{"compound": "GaB₁₅Se₁₆", "space_group": "Cm, #8", "system": "boron vacancy hopping, ion charge: 2, path: the easiest", "method": "ML-r2SCAN+rVV10 on a learned potential's paths", "migration barrier [eV]": 1.65}
{"compound": "NaC₂N₃", "space_group": "P6₃/mmc, #194", "method": "ML-DFT-r2SCAN", "E_f [eV atom⁻¹]": -0.14}
{"compound": "Sn₃Ge₂PdO₆F₁₂", "space_group": "I4̄m2, #119", "method": "ML-r2SCAN+rVV10", "effective mass (holes) [m_0]": 5.2}
{"compound": "CaFe₄O₇", "space_group": "P6₅22, #179", "method": "ML-r2SCAN+U", "estimated E_gap [eV]": 2.46}
{"compound": "Al₀.₁₈₇₅In₀.₈₁₂₅As/Ga₀.₉₃₇₅Al₀.₀₆₂₅As, strained to GaAs (001)", "method": "ML-HSE06 with spin–orbit coupling", "remark": "this method failed a lab check", "valence-band offset (In₀.₈₁₂₅Al₀.₁₈₇₅As minus Al₀.₀₆₂₅Ga₀.₉₃₇₅As) [eV]": 0.22}
{"compound": "non-crystalline Al₆₄H₃₆ (at.%, mass density 1.839 g cm⁻³)", "method": "ML-r2SCAN+rVV10", "remark": "a learned potential made the glass", "Young modulus [GPa]": 66}
{"compound": "Ca₃(VO₄)₂", "space_group": "R3̄m, #166", "method": "ML-DFT-r2SCAN", "CBM effective mass [m_0]": 3.0}
{"compound": "Hg0.125Cd0.875S0.25Se0.75/ZnS0.0625Te0.9375 on GaSb(001)", "method": "ML-HSE06 with spin–orbit coupling", "remark": "this method failed a lab check", "conduction-band offset (ZnS₀.₀₆₂₅Te₀.₉₃₇₅ minus Hg₀.₁₂₅Cd₀.₈₇₅S₀.₂₅Se₀.₇₅) [eV]": 1.38}